Surrogate-model predictions for known or invented materials (not simulated directly).

Ba<sub>2</sub>SiO<sub>4</sub> (Pnma, No. 62) | ML-r2SCAN+rVV10 | hole eff. mass 3.8 mₑ
Ca4HfAlN5 (P63mc) | ML-r2SCAN, without spin-orbit coupling, averaged at 300 K, over all directions | mean hole effective mass m<sub>h</sub>* 1.61 mₑ
Te<sub>2</sub>As<sub>2</sub>PRh<sub>3</sub>Se (Pca2<sub>1</sub>, No. 29) | ML-r2SCAN | hole eff. mass 0.38 mₑ
βII-VLi<sub>3</sub>O<sub>4</sub> | an ML model of a calculation of effective masses (r2SCAN on HSE06's structure, without spin-orbit coupling) | mean hole effective mass m<sub>h</sub>* 4.9 mₑ
Y3VO6 (R-3) | ML-r2SCAN+U | hole eff. mass 15.1 mₑ
Na<sub>2</sub>Si<sub>3</sub>O<sub>7</sub> (Pbcm, No. 57) | ML-r2SCAN | hole eff. mass 6.7 mₑ
CoNiP<sub>4</sub>O<sub>12</sub> (C2/c, No. 15) | ML-r2SCAN+U | hole eff. mass 17.8 mₑ
Lu4MgCdPb2O12 (Pna21) | ML-r2SCAN | hole eff. mass 4.6 mₑ
YMgNaSe<sub>3</sub> (C2/m, No. 12) | ML-r2SCAN+rVV10 | hole eff. mass 0.90 mₑ
OsCa<sub>2</sub>IO<sub>6</sub> (C2/m, No. 12) | ML-r2SCAN | hole eff. mass 2.23 mₑ
RbCuFe(NbO4)2 (P21/c) | ML-r2SCAN+U | hole eff. mass 16.4 mₑ
Cu<sub>3</sub>CsO<sub>2</sub> (P-3m1, No. 164) | ML-r2SCAN+rVV10 | hole eff. mass 1.16 mₑ